# Neural-network predictions for real and hypothetical materials

When Ir2VTe6 in C2/m is calculated with ML-r²SCAN, the plasma frequency along the direction where it is lowest is 1.36 eV.
We ran ML-r²SCAN on the Zn-Al compound Zn5Al in #189 and found that its plasma frequency along the direction where it is lowest is 8.17 eV.
We ran ML-r²SCAN on Sr2PdPtN4 in P31m and found that its plasma frequency along the direction where it is lowest is 0.74 eV.
When Sr2MnAlSe5 (strontium manganese aluminum selenide) in #36 is calculated with ML-r²SCAN+rVV10, the plasma frequency along the direction where it is lowest is 0.73 eV.
We ran ML-r²SCAN on Sc3InSb2Rh in #62 and found that its plasma frequency along the direction where it is lowest is 1.39 eV.
When the La-Cu-Zn compound LaCu6Zn6 in #71 is calculated with ML-r²SCAN, the plasma frequency along the direction where it is lowest is 4.13 eV.
We ran ML-r²SCAN on the La-Li-In compound LaLi3In2 in #26 and found that its plasma frequency along the direction where it is lowest is 2.07 eV.
We ran ML-r²SCAN on Au5Ni20Fe15Nb4Zr16 in #160 and found that its plasma frequency along the direction where it is lowest is 1.50 eV.